ML-r²SCAN predicts that Mo15 Rh1 in Pm$\bar{3}$m, no. 221 has a Poisson coefficient of 0.31.
ML-r²SCAN gives Al3 Li1 S5 in P1, no. 1 a Poisson coefficient of 0.24.
ML-r²SCAN predicts that Co2 Y1 Zn2 in I4/mmm, no. 139 has a Poisson coefficient of 0.35.
ML-r²SCAN predicts that Ba3Se4 in Immm has a Poisson coefficient of 0.31.
ML-r²SCAN predicts that As2 Cu2 In2 Sb1 Sn1 in C2/m, no. 12 has a Poisson coefficient of 0.33.
ML-r²SCAN predicts that C5 Ge6 Lu1 O2 in R3, no. 146 has a Poisson coefficient of 0.22.
ML-r²SCAN predicts that Ge1 O3 Sn1 in P$\bar{4}$3m, no. 215 has a Poisson coefficient of 0.27.
ML-r²SCAN gives Rh3 Si1 Zr3 in R$\bar{3}$m, no. 166 a Poisson coefficient of 0.38.
ML-r2SCAN+rVV10 gives Ca4Sc9Se7S8 in P-3m1 a Poisson coefficient of 0.23.
ML-r²SCAN predicts that Li2 Zn5 in C2/c, no. 15 has a Poisson coefficient of 0.26.
ML-r²SCAN gives Sn2 Ta1 Ti3 in P$\bar{3}$m1, no. 164 a Poisson coefficient of 0.31.
ML-r²SCAN gives Hg2 Tb1 in P6/mmm, no. 191 a Poisson coefficient of 0.30.